## Ru5Ge4 (space group P-3m1), (0001) surface
ML-r2SCAN results
surface energy: 1.53 J/m²